Estimates, from a fitted model

# ML-estimated enthalpy of formation [eV/atom]; ML-estimated coefficient of thermal conductivity [W m⁻¹ K⁻¹]
ZrHo2O6: -3.71, 2.94
TlGe (P4/mmm, #123): 0.10, 18.6
P63/mmc Yb3Pt: -0.70, 3.98
Hg0.08Cd0.92Te: -0.48, 1.86
H2S3I14: 0.06, 0.87
Ag2TeO4: -0.75, 1.51
NaFe3Ru: 0.14, 12.6
Ge2Cl6O19: -0.31, 2.30
AlInCo2: -0.25, 54
CoGa2: -0.26, 34.8
Cs3P: -0.39, 0.492
TmBr3 (thulium tribromide): -2.16, 1.31
Sc5Ge3: -0.96, 3.56
Ag3SeBr: -0.25, 0.312
Na6La4Pd3S2F26: -3.12, 1.13
FeTeO4: -1.39, 5.00
P63/mmc ZrTi2: -0.04, 16.2
K2NaYCl6: -2.43, 1.18
Co4.65Mo8.35: -0.01, 17.3
CoI2O2: -0.67, 2.24
Ta4S5: -1.10, 3.32
Li0.25Ni0.75O: -1.41, 10.4
NbSi: -0.64, 28.8
Ti0.8Hf0.2C: -0.97, 34.0